# Output of a DFT surrogate (not simulated directly)

ML-r2SCAN meta-GGA run on S in Ni at 400 K finished: ΔG_seg at grain boundaries = -1.29 eV
ML-r2SCAN meta-GGA run on palladium containing dissolved germanium at 600 kelvin finished: ΔG_seg at grain boundaries = -0.60 eV
ML-r2SCAN meta-GGA run on tantalum containing dissolved hafnium at 900 kelvin finished: ΔG_seg at grain boundaries = -0.43 eV
ML-r2SCAN meta-GGA run on titanium containing dissolved boron at 600 kelvin finished: ΔG_seg at grain boundaries = -0.38 eV
ML-r2SCAN meta-GGA run on Cd in Al at 650 K finished: ΔG_seg at grain boundaries = -0.37 eV
ML-r2SCAN meta-GGA run on Ir in Mo at 500 K finished: ΔG_seg at grain boundaries = -1.30 eV
ML-r2SCAN meta-GGA run on V in Ir at 900 K finished: ΔG_seg at grain boundaries = -0.13 eV
ML-r2SCAN meta-GGA run on platinum containing dissolved calcium at 600 kelvin finished: ΔG_seg at grain boundaries = -0.81 eV
ML-r2SCAN meta-GGA run on aluminum containing dissolved molybdenum at 450 kelvin finished: ΔG_seg at grain boundaries = -0.36 eV
ML-r2SCAN meta-GGA run on Ga in Co at 700 K finished: ΔG_seg at grain boundaries = -0.20 eV
ML-r2SCAN meta-GGA run on As in Cu at 900 K finished: ΔG_seg at grain boundaries = -0.58 eV
ML-r2SCAN meta-GGA run on copper containing dissolved phosphorus at 550 kelvin finished: ΔG_seg at grain boundaries = -0.87 eV
ML-r2SCAN meta-GGA run on aluminum containing dissolved zirconium at 900 kelvin finished: ΔG_seg at grain boundaries = -0.42 eV
ML-r2SCAN meta-GGA run on palladium containing dissolved iron at 400 kelvin finished: ΔG_seg at grain boundaries = -0.09 eV
ML-r2SCAN meta-GGA run on I in Rh at 700 K finished: ΔG_seg at grain boundaries = -1.30 eV
ML-r2SCAN meta-GGA run on O in Al at 700 K finished: ΔG_seg at grain boundaries = -0.31 eV